Estimates, from a fitted model

Table. ML-estimated Debye temperature [kelvin].
CuIr2Te3.81S0.19 is 160
CoMgPt2 is 290
Au4Eu3Ge4 is 190
AgMg4Tm (F-43m, cubic) is 280
P2.84Ni0.16Si is 470
Sn0.98Te0.9Pb0.1Se0.02 is 190
CuRhTe2 is 200
MnSn0.1667Zn0.1417Rh0.025C0.3333 is 390
GeOsTa is 270
CeSSi3 is 360
InLiS6Sc4Se2 is 310
Ba3Bi2InO9 is 350
Ce2Mo3Si5 is 380
CaV0.3W0.7O3 is 460
Au2GeLu2 is 220
YRu3Ge2 is 380
Mg2TlS2 is 240
Cr0.26Nb0.74 is 330
Rh6Nb6C is 360
BaSbPt0.95Pd0.05 is 190
B2Ni2SmSn is 390
RbMnP0.9Bi0.1 (P4/nmm, tetragonal) is 230
NaRu2Sb is 300
CaCu1.674Ag0.186P2 is 330